Rough figures, taken from calculations and perturbed at random

theta-Al2O3 (C2/m), Hf on Al's site next to Si on Al's site by approximate HSE06 hybrid DFT -> pairing energy for neutral defects (energy cost of separating the pair) 1.96 eV
4H-SiC (P63mc), vacancy of C next to a vacancy of C by approximate HSE06 hybrid DFT -> pairing energy for v_C[-] + v_C[-] → (v_C–v_C)[2-] (energy cost of separating the pair) 1.75 eV
elemental silicon, pair made of oxygen at an interstitial site and oxygen at an interstitial site (Oᵢ–Oᵢ) by approximate HSE06 hybrid DFT -> pairing energy for Oᵢ[0] + Oᵢ[0] → (Oᵢ–Oᵢ)[0] (energy cost of separating the pair) -0.04 eV
bixbyite In2O3 (Ia-3), Al on In's site next to N on O's site by approximate HSE06 hybrid DFT -> pairing energy for neutral defects (energy cost of separating the pair) 0.73 eV
ferroelectric orthorhombic hafnium(IV) oxide, pair made of a zirconium dopant on a hafnium site and an yttrium dopant on a hafnium site (Zr_Hf–Y_Hf) by approximate HSE06 hybrid DFT -> pairing energy for Fermi level in the middle of the gap (energy cost of separating the pair) 0.17 eV
gallium mononitride, pair made of a calcium dopant on a gallium site and an arsenic dopant on a nitrogen site (Ca_Ga–As_N) by approximate HSE06 hybrid DFT (remark: As_N–Ca_Ga can rearrange into a lower defect) -> pairing energy for As_N[+] + Ca_Ga[+] + h⁺ → (As_N–Ca_Ga)[3+] (energy cost of separating the pair) 1.57 eV
germanium, pair made of a substitutional nitrogen impurity and a substitutional arsenic impurity (N_Ge–As_Ge) by approximate HSE06 hybrid DFT -> pairing energy for Fermi level at the conduction band minimum (energy cost of separating the pair) 1.16 eV
ZrSiO4 (I41/amd), La on Zr's site next to Y on Zr's site by approximate HSE06 hybrid DFT -> pairing energy for La_Zr[0] + Y_Zr[-] → (La_Zr–Y_Zr)[-] (energy cost of separating the pair) -0.05 eV
rutile tin(IV) oxide, pair made of a nitrogen dopant on an oxygen site and a nitrogen dopant on an oxygen site (N_O–N_O) by approximate HSE06 hybrid DFT -> pairing energy for N_O[0] + N_O[2+] → (N_O–N_O)[2+] (energy cost of separating the pair) 2.92 eV
wurtzite ZnO (P63mc), Cu on Zn's site next to a vacancy of O by approximate HSE06 hybrid DFT -> pairing energy for Cu_Zn[0] + v_O[0] + e⁻ → (Cu_Zn–v_O)[-] (energy cost of separating the pair) 1.34 eV
monoclinic zirconium(IV) oxide, pair made of fluorine at an interstitial site and a strontium dopant on a zirconium site (Fᵢ–Sr_Zr) by approximate HSE06 hybrid DFT (remark: Sr_Zr–F_i(0) can rearrange into a lower defect; the host may rearrange around Sr_Zr–F_i(0); Sr_Zr–F_i can rearrange into a lower defect; the host may rearrange around Sr_Zr(0); the host may rearrange around F_i(0); F_i can rearrange into a lower defect) -> pairing energy for Sr_Zr[0] + Fᵢ[0] → (Sr_Zr–Fᵢ)[0] (energy cost of separating the pair) 1.23 eV
monoclinic hafnium zirconate (Pc), pair made of a scandium dopant on a hafnium site and a carbon dopant on an oxygen site (Sc_Hf–C_O), an ordered alloy by approximate HSE06 hybrid DFT -> pairing energy for neutral defects (energy cost of separating the pair) 2.41 eV
monoclinic indium gallium zinc oxide (P2/m), pair made of a tin dopant on a gallium site and a nitrogen dopant on an oxygen site (Sn_Ga–N_O), an ordered alloy by approximate HSE06 hybrid DFT (remark: the host may rearrange around N_O–Sn_Ga(+3); the host may rearrange around N_O(+2)) -> pairing energy for N_O[2+] + Sn_Ga[+] → (N_O–Sn_Ga)[3+] (energy cost of separating the pair) -0.9 eV
β-gallium sesquioxide (C2/m), pair made of an iron dopant on a gallium site and a fluorine dopant on an oxygen site (Fe_Ga–F_O) by approximate HSE06 hybrid DFT -> pairing energy for F_O[+] + Fe_Ga[0] → (F_O–Fe_Ga)[+] (energy cost of separating the pair) 0.36 eV
α-quartz silicon(IV) oxide, pair made of the oxygen self-interstitial and a sulfur dopant on an oxygen site (Oᵢ–S_O) by approximate HSE06 hybrid DFT -> pairing energy for S_O[+] + Oᵢ[0] → (S_O–Oᵢ)[+] (energy cost of separating the pair) 3.39 eV
wurtzite AlN (P63mc), Zr on Al's site next to a vacancy of N by approximate HSE06 hybrid DFT -> pairing energy for Zr_Al[+] + v_N[0] → (Zr_Al–v_N)[+] (energy cost of separating the pair) 1.47 eV
cubic red copper oxide (Pn-3m), pair made of a missing copper atom and a zinc dopant on a copper site (v_Cu–Zn_Cu) by approximate HSE06 hybrid DFT -> pairing energy for Fermi level in the middle of the gap (energy cost of separating the pair) 1.71 eV